Predictions of a model fitted to DFT for real and hypothetical materials (not simulated directly):

Rb2NaScBr6 in Fm-3m by ML-r2SCAN+U+rVV10 shifted to the HSE06 gap => photovoltaic efficiency limit of a 0.5 μm film from direct optical transitions 0 %
Li2LaScSe4 in P2/m, monoclinic by ML-r2SCAN+rVV10 shifted to the HSE06 gap => photovoltaic efficiency limit of a 0.5 μm film from direct optical transitions 7 %
Ca5SrO6 in C2/m, monoclinic by ML-r2SCAN shifted to the HSE06 gap => photovoltaic efficiency limit of a 0.5 μm film from direct optical transitions 0 %
Ba3CuTh2O8 in C2/m, monoclinic by ML-r2SCAN shifted to the HSE06 gap => photovoltaic efficiency limit of a 0.5 μm film from direct optical transitions 0 %
K4RbCuO2Se in P4/mmm, tetragonal by ML-r2SCAN+rVV10 shifted to the HSE06 gap => photovoltaic efficiency limit of a 0.5 μm film from direct optical transitions 3 %
SbAlSeCl4 in I-4, tetragonal by ML-r2SCAN shifted to the HSE06 gap + spin-orbit coupling => photovoltaic efficiency limit of a 0.5 μm film from direct optical transitions 4 %
Ca2CdFeO6 in C2/c, monoclinic by ML-r2SCAN+U shifted to the HSE06 gap => photovoltaic efficiency limit of a 0.5 μm film from direct optical transitions 27 %
CsScTeSe in P63mc, hexagonal by ML-r2SCAN+rVV10 shifted to the HSE06 gap => photovoltaic efficiency limit of a 0.5 μm film from direct optical transitions 11 %
ScSbGe2O8 in I-4m2, tetragonal by ML-r2SCAN shifted to the HSE06 gap + spin-orbit coupling => photovoltaic efficiency limit of a 0.5 μm film from direct optical transitions 0 %
LiSr2AgP2 in P-6m2, hexagonal by ML-r2SCAN+rVV10 shifted to the HSE06 gap => photovoltaic efficiency limit of a 0.5 μm film from direct optical transitions 26 %
Ag2TeSeS2 in Cc, monoclinic by ML-r2SCAN+rVV10 shifted to the HSE06 gap => photovoltaic efficiency limit of a 0.5 μm film from direct optical transitions 20 %
Li2AgS2O7 in R-3c, rhombohedral by ML-r2SCAN shifted to the HSE06 gap => photovoltaic efficiency limit of a 0.5 μm film from direct optical transitions 1 %